Estimates, from a fitted model

For each compound: ML-estimated formation enthalpy [eV/atom]; ML-estimated bulk modulus [GPa]; ML-estimated Vickers hardness H_V [HV]; ML-estimated average volume per atom [Å³]
CaS₅Si₂: -1.2, 42.3, 295, 22
O₁₂Si₃Sm₂Zn₃: -3.0, 116, 772, 12.6
PtTi₂: -0.71, 187, 658, 15.9
AsO: -1.0, 15.5, 193, 17.4
Li2Zr: 0.05, 33.9, 103, 21
GaMo₂: -0.12, 218, 646, 15.1
Br₃CuI₆LiZn₃: -0.9, 16.8, 103, 33
Ga3Fe4BiSe6O24: -1.4, 64, 497, 13.3